Learned estimates of DFT results for possibly hypothetical materials (not simulated directly):

Crystal & Symmetry & System & Theory & Result \\
\hline
Ca$_{28}$Si$_3$RuN$_{24}$ & P-1, triclinic & - & ML-r2SCAN + spin-orbit coupling & SOC-corrected r2SCAN band gap 0.7 eV \\
I4/mmm Mn2Au(001) on I4/mmm SrO2(001) & - & - & ML-r2SCAN+rVV10 & interface dipole -0.3 eV \\
Be$_2$P$_2$S$_6$ & C2/m, monoclinic & - & ML-r2SCAN+rVV10 & crystal density 2.4 g cm⁻³ \\
MgGd$_3$O$_4$ & Pm-3n, cubic & - & ML-r²SCAN & elastic stiffness constant C$_{11}$ 265 GPa \\
Zr$_6$TiSb$_2$ & P-62m, hexagonal & - & ML-r²SCAN & product of bulk resistivity and mean free path (ρ$_{0λ}$) along the optimal axis 46 ×10⁻¹⁶ Ω m² \\
Ge5PS5 & C2/m & - & ML-r²SCAN & crystal density 4.0 g cm⁻³ \\
Ba$_4$Sr$_6$Er$_2$Sn$_9$HgPd & P-4m2, tetragonal & - & ML-r²SCAN & elastic stiffness constant C$_{12}$ 22 GPa \\
AgGaS$_2$ & I-42d, tetragonal & at 300 K & ML-r²SCAN & lattice contribution to the thermal conductivity 1.0 W/mK \\